Rough figures, taken from calculations and perturbed at random

| formula | symmetry | system | functional | migration barrier (in all three dimensions) [eV] |
|---|---|---|---|---|
| BN | F-43m | Sb migration by the interstitial mechanism, zinc-blende, charge -1 | approximate DFT (r2SCAN) | 5.27 |